About these data: all values are estimated by a machine-learned model of the named method and are neither calculated nor measured. Some random noise has been added.

In ML-HSE06, the binding energy associated with a complex of a single B interstitial and substitutional F on the N site at nearest-neighbour separation in BN (F-43m) (remark: all defects neutral) is about 1.1 eV.
The ML-HSE06 prediction for the defect-pair binding energy of a complex of Zr at a site normally held by Ga and the Ni-on-Ga substitution at nearest-neighbour separation in wurtzite GaN (remark: all defects neutral) is 1.4 eV.
As for N on the O sublattice directly beside the Cr-on-Ga substitution in Ga2O3 (C2/m), the association energy (energy released on pairing, with all species neutral) with ML-HSE06 comes out at 1.74 eV.
Method: ML-HSE06; property: binding energy (drop in energy from two distant neutral defects to one neutral pair); structure: a complex of F substituting for O and a single W interstitial at nearest-neighbour separation in tetragonal SrTiO3; value: -0.5 eV.
Result for a defect pair in SnO2 with W at a site normally held by Sn next to the Na_Sn substitutional defect, ML-HSE06 level, pair binding energy (energy of the isolated neutral defects minus that of the neutral pair): about 3.3 eV.
The short answer is that the ML-HSE06 defect binding energy (pair and separate parts all uncharged, positive means bound) for a single C vacancy as a nearest neighbour of the Te_C substitutional defect in 4H-SiC is 2.7 eV.
Within the ML-HSE06 approximation, the pair stabilization energy (energy saved by combining two neutral defects into a neutral complex) for zinc-blende GaAs containing a single Li interstitial and an interstitial Cu atom as nearest neighbours takes the value 0.5 eV.
The ML-HSE06 number for the pair binding strength (energy by which the neutral pair lies below its separate neutral constituents) of the 1NN complex of In substituting for Mo with the H_i defect in MoS2 (P63/mmc) is 1.4 eV.
ML-HSE06 pair binding energy for MgO (Fm-3m) containing the C_i defect and a single P atom replacing Mg as nearest neighbours (remark: all defects neutral): 5.5 eV.
For reference, the ML-HSE06 defect-pair binding energy (all species neutral, positive for attraction) for a pair of adjacent defects in BeO comprising Cr occupying one Be site and the Br-on-O substitution is 0.52 eV.
The neutral binding energy (referenced to the two isolated neutral defects, positive if pairing is favoured) obtained with ML-HSE06 for the O interstitial adjacent to Li at an interstitial site in bulk 2H-WSe2 is 0.4 eV.
With ML-HSE06, the neutral-pair binding energy for GeO2 (P3121) with F substituting for O sitting right next to N on the O sublattice is about 3.7 eV.
Method: ML-HSE06; property: defect-pair binding energy (all species neutral, positive for attraction); structure: Ni at an interstitial site directly beside the Au_i defect in bulk 2H-MoS2; value: 0.9 eV.
